ML estimates for possibly hypothetical materials (not first-principles results)

We ran ML-r²SCAN on LaPt2Fe9 [P3221, No. 154] and found that its stiffness matrix element C33 is 223 GPa.